# Machine-learning estimates

Compound & Symmetry & Case & Functional & Remark & Result \\
\hline
film of LiPb (10$\bar{1}$1) on Nb$_{3}$Te (100), lattice match 3 & - & - & ML-r²SCAN+rVV10 & - & contact potential -0.11 eV \\
ScPt$_{2}$Mg$_{2}$ & Immm, #71 & - & ML-r²SCAN & probably metallic, and in good metals electrons carry most of the heat & κ$_{L}$,min 0.658 W/m·K \\
TeRh$_{12}$Al$_{3}$ & P4/mmm, #123 & - & ML-r²SCAN & - & resistivity scaling figure of merit ρλ for the best axis 9.5 ×10⁻¹⁶ Ω m² \\
Sr$_{3}$Ag$_{3}$Y$_{2}$Ca & Amm2, #38 & - & ML-r²SCAN & - & transverse sound velocity 1.55 km/s \\
Al$_{2}$PtCr$_{2}$ & P6$_{3}$/mmc, #194 & - & ML-r²SCAN & - & λ at the reflectance dip 538 nm \\
CuH$_{11}$C$_{17}$Se$_{2}$N$_{5}$ & P222$_{1}$, #17 & - & ML-r²SCAN+rVV10 & - & estimated band-gap deformation potential dE_g/d ln V 0.13 eV \\
Ag$_{10}$In$_{3}$TeS$_{10}$ & Cc, #9 & - & ML-r²SCAN+rVV10 & - & single-crystal elastic constant C33 76 GPa \\
Rh$_{3}$V$_{2}$Hf$_{3}$ & Immm, #71 & - & ML-r²SCAN & - & Fermi-level density of states 0.60 per eV per atom \\
K2PbCu(NO2)6 & Fmmm & - & ML-r²SCAN & - & estimated E$_{g}$^dir 0.60 eV \\
Ca$_{3}$Te$_{2}$S & P3m1, #156 & - & ML-r²SCAN+rVV10 & - & energy separation to the next conduction band 0.72 eV \\
In(101) on ZrSi(210) (FeB structure) & - & - & ML-r²SCAN+rVV10 & this method failed a lab check & Young contact angle θ$_{Y}$ 0 degrees \\
ErCd$_{2}$AsO$_{6}$ & R3, #146 & - & ML-r²SCAN+U & - & width of the widest forbidden frequency range between phonon bands 38 1/cm \\
MnAg$_{6}$Y$_{4}$S$_{10}$ & P$\bar{1}$, #2 & - & ML-r²SCAN shifted to the HSE06 gap & - & direct optical absorption coefficient α at λ = 589 nm 0.0 per μm \\
ZnMoN2 & P63/mmc & - & ML-r²SCAN & - & electron-polaron mass m$_{pol}$ 0.61 m_e \\
SbP$_{3}$O$_{9}$ & P$\bar{1}$, #2 & (01$\bar{1}$) face & ML-r²SCAN & - & mean of the two principal surface stresses (tension positive) 0.27 N/m \\
V2NbO4 & I-4m2 & - & ML-r²SCAN & - & energy change from FM to the most stable non-FM ordering -182 meV per magnetic atom \\
glassy Ti$_{16.8}$W$_{8.2}$Sc$_{6.7}$O$_{68.3}$ & - & - & ML-r²SCAN+rVV10 & a learned potential made the glass & average cation coordination number 5.58 \\
K8Co3Ge13 & R-3m & (10-11) surface & ML-r²SCAN & - & mean of the two principal surface stresses (tension positive) 0.19 N/m \\
amorphous Sn65Ga24La11 oxide & - & - & ML-r²SCAN+rVV10 & a learned potential made the glass & average cation coordination number 5.74 \\
Ba$_{2}$GeMoO$_{6}$ & Fm$\bar{3}$m, #225 & - & ML-r²SCAN+U & - & width of the widest forbidden frequency range between phonon bands 40 1/cm \\
Zn$_{32}$O$_{16}$TeS$_{15}$ & I$\bar{4}$, #82 & substitutional bismuth on the tellurium site (BiTe) & ML-r²SCAN, against HSE06's band edges & - & deepest defect energy level (above the VBM or below the CBM, whichever is closer) 0.97 eV \\
benitoite-type CaKP$_{3}$O$_{9}$ & - & - & ML-r²SCAN & - & estimated a$_{V}$ (lowest direct gap) -2.83 eV \\
CuMn$_{3}$P$_{2}$H$_{2}$O$_{10}$ & C2/m, #12 & - & ML-r²SCAN+U and HSE06 & - & I$_{IR}$ of the strongest band 2951 km/mol \\
Nb2Cu2Be15 & R-3m & - & ML-r²SCAN & - & width of the hyperbolic region 0.000 eV \\
CrGdO$_{3}$ & Pm$\bar{3}$m, #221 & (210) face & ML-r²SCAN+U & - & estimated E$_{gap}$ at the surface 1.63 eV \\
VAuNi$_{2}$ & P4/mmm, #123 & - & ML-r²SCAN & - & cohesive energy (E$_{coh}$) 4.45 eV per atom \\
ZnPdTi$_{4}$ & P4/m, #83 & - & ML-r²SCAN & - & λ at the reflectance dip 424 nm \\
CoBaF$_{4}$ & I4/mcm, #140 & - & ML-HSE06 & - & index of refraction (n) 1.501 \\
SbAsSe$_{3}$ & Pnma, #62 & - & ML-r²SCAN+rVV10 & - & m$_{h}$* (∥ c) 0.92 m_e \\
Sr$_{14}$MnCrO$_{16}$ & Pmmm & - & ML-r²SCAN+U & - & estimated band-gap deformation potential dE_g/d ln V 1.76 eV \\
NiZr$_{3}$ & Cmcm, #63 & - & ML-r²SCAN & - & Im(ε) at 633 nm 25.5 \\
C$_{5}$H$_{4}$N$_{4}$S & Ibam, #72 & - & ML-r²SCAN+rVV10 & - & energy of formation including the spin-orbit interaction 0.02 eV per atom \\